ML estimates for known or invented materials

Crystal; Symmetry; System; Functional; Remark; Result
LiTmO2; I-4; -; ML-r2SCAN; -; electronic part of the relative permittivity at the r²SCAN level 3.51
K3Zr6In2Sb3Se20; P-31m; -; ML-r2SCAN; -; isotope-pure κph at T = 300 K, averaged over directions (BTE, r2SCAN) 0.77 W/(m K)
melt-quenched amorphous Al–Si–Ti–O (25.6 at.% Al, 9.4 at.% Si, 2.6 at.% Ti and 62.4 at.% O); -; -; ML-r2SCAN; a learned potential made the glass; static relative permittivity εr 7.8
LaY3O6; P21/m; diffusion of interstitial O, path: the easiest; ML-r²SCAN+rVV10 on a learned potential's paths; -; migration barrier 0.88 eV